These calculated values have been blurred a little, so none is exact

formula	space group	case	functional	remark	result
baddeleyite (ZrO2)	-	fluorine atom occupying an oxygen site next to a magnesium atom occupying a zirconium site	approximate HSE06	-	equilibrium binding energy at mid-gap 0.91 eV
CoSi2	-	interstitial H atom, fluorite-type	approximate r2SCAN	-	energy barrier for diffusion (excluding formation) (in all three dimensions) 0.04 eV
C	Fd-3m	Mg on C's site next to Sn on C's site	approximate HSE06	-	binding energy, neutral complex from neutral partners 5.35 eV
3C-SiC	F-43m	nearest-neighbor pair of a vacant silicon site and aluminum substituting for silicon	approximate HSE06	Al_Si–v_Si(-1) can rearrange into a lower defect; Al_Si–v_Si can rearrange into a lower defect; v_Si can rearrange into a lower defect	binding energy (positive if they attract) (Al_Si(-1) + v_Si(0) → Al_Si–v_Si(-1)) -0.14 eV
AlAs	F-43m	migration of interstitial P, zinc-blende, charge +1	approximate HSE06	-	long-range migration barrier (in all three dimensions) 1.29 eV
MoS2	P63/mmc	interstitial O atom in charge state 0, bulk 2H	approximate r2SCAN	-	migration barrier (within the (0 0 1) plane) 1.58 eV
HfZrO4	Pc	Sc on the Hf site paired with a Ta atom occupying a Hf site, an ordered alloy	approximate HSE06	some electrons of Sc_Hf–Ta_Hf(-4) may be the host's own; some electrons of Sc_Hf–Ta_Hf(-5) may be the host's own	ε(-4/-5) above the valence band maximum 5.64 eV
hafnon (HfSiO4)	-	La_Hf-Ti_Hf pair	approximate HSE06	-	CBM-referenced depth of ε(-2/-3) 0.58 eV